Estimates for ideal, clean interfaces

formula, functional, remark, work of separation [J/m^2]
Fe (110)/YFeO3 (100), ML-estimated r2SCAN+rVV10, this method failed a lab check: work of separation, 1.8
MgBe2N2 (0001)/CaNb2O4 (010), ML-estimated r2SCAN+rVV10, -, 0.6
Nb5Te4 (110)/Ge4As2Te7 (0001), ML-estimated r2SCAN+rVV10, this method failed a lab check: work of separation, 0.4
IrAs3 (110)/Sc2Te3 (001), ML-estimated r2SCAN+rVV10, -, 1.3
P42/nmc Nb4O5(201) on P-6m2 ZrTe(11-20), ML-estimated r2SCAN+rVV10, -, 1.8
Cd (10-11)/WB2 (0001), ML-estimated r2SCAN+rVV10, -, 3
SrTl (110)/RbGeI3 (110), ML-estimated r2SCAN+rVV10, this method failed a lab check: work of separation, 0.7
PdAs2 (111)/WN (0001), ML-estimated r2SCAN+rVV10, -, 3.7
Fe3Al (100)/hexagonal CdS (10-10), ML-estimated r2SCAN+rVV10, this method failed a lab check: work of separation, 1.7
Zr3AlN (010)/InGaO3 (0001), ML-estimated r2SCAN+rVV10, this method failed a lab check: work of separation, 3.9
PtGe2 (010)/TlSbTe2 (0001), ML-estimated r2SCAN+rVV10, this method failed a lab check: work of separation, 0.5
LuRh2 (100)/Cr5B3 (001), ML-estimated r2SCAN+rVV10, -, 4.7